{"formula": "Mn6HoSi6", "sg": "No. 191", "xc": "ML-r2SCAN meta-GGA", "plasma frequency [eV]": 1.95}
{"formula": "Co2SnS3", "sg": "Imm2", "case": "interstitial S", "xc": "ML-HSE06 hybrid DFT", "remark": "further charges may be stable", "transition level above valence band (0/-1) [eV]": 0.80}
{"formula": "Al4Co5Cr", "sg": "No. 123", "xc": "ML-r²SCAN+rVV10", "mean linear thermal expansion at 300 K [ppm/K]": 9.4}
{"formula": "Mo3Os on Si (100), with segregated C", "xc": "ML-r2SCAN meta-GGA", "interface energy [J/m²]": 0.93}
{"formula": "BiCdBa2P", "sg": "No. 36", "xc": "ML-r²SCAN+rVV10", "mean electron effective mass [m_e]": 0.160}
{"formula": "metallic silver", "sg": "No. 194", "case": "single antimony impurity atom", "xc": "ML-r2SCAN meta-GGA", "heat of solution from its element [eV]": 0.20}
{"formula": "Hg8Mg7CuO16", "sg": "No. 12", "xc": "ML-HSEsol", "formation energy [eV/atom]": -1.43}
{"formula": "a-HfO2-PbO (25 mol% PbO, balance HfO2)", "xc": "ML-r2SCAN meta-GGA", "remark": "a learned potential made the glass", "static dielectric constant": 20.6}
{"formula": "HfNb5Mo4", "sg": "R-3m", "case": "(10-17) surface", "xc": "ML-r2SCAN meta-GGA", "surface energy [J/m2]": 2.64}
{"formula": "Ir2InY7", "sg": "No. 36", "xc": "ML-r2SCAN meta-GGA", "predicted band gap [eV]": 0.00}
{"formula": "ZnHgAsPdC7", "sg": "No. 5", "xc": "ML-r2SCAN meta-GGA", "shear modulus [GPa]": 34.3}
{"formula": "SnMnMg2Cu2O6", "sg": "No. 6", "xc": "ML-r²SCAN+U", "bulk modulus [GPa]": 134}